Estimates for ideal, clean interfaces

## PbFCl-type LaSF(001)/orthorhombic perovskite BaTiO₃(010) stack
ML-estimated r2SCAN+rVV10 results
W_sep: 1.39 J/m^2

## hexagonal NdGa₂(101̄2)/tetragonal ZrAl₃(001) stack
ML-estimated r2SCAN+rVV10 results
W_sep: 2.25 J/m^2

## C(001) (diamond structure)–Ir(001) interface
ML-estimated r2SCAN+rVV10 results
remark: this method failed its lab check
W_sep: 4.08 J/m^2

## cubic LaRu₂(110)/orthorhombic CaTiO₃(001) stack
ML-estimated r2SCAN+rVV10 results
remark: this method failed a lab check: work of separation
W_sep: 1.91 J/m^2

## PbWO₄(001) (scheelite structure)–Cu₃Au(111) interface
ML-estimated r2SCAN+rVV10 results
remark: this method failed a lab check: a work of adhesion's change between two substrates
W_sep: 0.74 J/m^2

## LiCl(110) (rock salt structure)–Hf(0001) interface
ML-estimated r2SCAN+rVV10 results
remark: this method failed a lab check: a work of adhesion's change between two substrates
W_sep: 0.79 J/m^2

## hexagonal Pd₂Ge(101̄0)/cubic Tl₂PtCl₆(100) stack
ML-estimated r2SCAN+rVV10 results
remark: this method failed a lab check: work of separation
W_sep: 0.72 J/m^2

## orthorhombic Ru₂Si(100)/orthorhombic Ba₂ZnBi₂(110) stack
ML-estimated r2SCAN+rVV10 results
remark: this method failed a lab check: work of separation
W_sep: 1.77 J/m^2

## P-3m1 Ni2In3(10-10) on P63/mmc Ti3SiC2(0001)
ML-estimated r2SCAN+rVV10 results
W_sep: 3.8 J/m^2

## cubic La(111)/trigonal Li₂CeP₂(101̄1) stack
ML-estimated r2SCAN+rVV10 results
remark: this method failed a lab check: work of separation
W_sep: 1.9 J/m^2

## cubic PtSn₂(111)/cubic ZrRu(110) stack
ML-estimated r2SCAN+rVV10 results
W_sep: 2.44 J/m^2

## Co-ended CoSi(111) (FeSi structure)–Sb(0001) interface
ML-estimated r2SCAN+rVV10 results
remark: this method has passed no lab check, and failed one on pairs that react
W_sep: 1.02 J/m^2

## Pm-3m HoRh(110) on P4/mmm FePd(101)
ML-estimated r2SCAN+rVV10 results
W_sep: 3.05 J/m^2

## orthorhombic YGe(010)/hcp Er(0001) stack
ML-estimated r2SCAN+rVV10 results
W_sep: 2.48 J/m^2

## hexagonal GaN(101̄0)/orthorhombic Ge₂ON₂(010) stack
ML-estimated r2SCAN+rVV10 results
W_sep: 3.42 J/m^2

## body-centered cubic Mo(111)/tetragonal CoPt(100) stack
ML-estimated r2SCAN+rVV10 results
W_sep: 4.72 J/m^2

## tetragonal FeNi(001)/cubic K₂PdCl₆(111) stack
ML-estimated r2SCAN+rVV10 results
remark: this method failed a lab check: work of separation
W_sep: 1.73 J/m^2

## spinel MgSc₂S₄(110)/tetragonal CuGaS₂(110) stack
ML-estimated r2SCAN+rVV10 results
W_sep: 0.67 J/m^2

## cubic SrMg(110)/tetragonal Ta₂Se(001) stack
ML-estimated r2SCAN+rVV10 results
W_sep: 0.92 J/m^2

## tetragonal Cs₂HgO₂(001)/trigonal CuScS₂(112̄0) stack
ML-estimated r2SCAN+rVV10 results
W_sep: 0.72 J/m^2

## hexagonal SrPd₅(0001)/ε-Ni₃N(0001) stack
ML-estimated r2SCAN+rVV10 results
W_sep: 3.89 J/m^2

## R-3m B6P(10-11) on P21/m HfS3(001)
ML-estimated r2SCAN+rVV10 results
W_sep: 1.51 J/m^2

## hexagonal CdSe(101̄0)/NaCl-type LiI(100) stack
ML-estimated r2SCAN+rVV10 results
W_sep: 0.32 J/m^2

## hexagonal YB₂(101̄1)/NaCl-type LiI(110) stack
ML-estimated r2SCAN+rVV10 results
remark: this method failed a lab check: work of separation
W_sep: 0.76 J/m^2